Estimated by a model fitted to DFT

Compound  Theory  Remark  Ideal work of separation (W_sep) [J m⁻²]
Fe3Al(111)/CaWO4(112) junction  surrogate r2SCAN+rVV10  this method failed a lab check: work of separation  1.07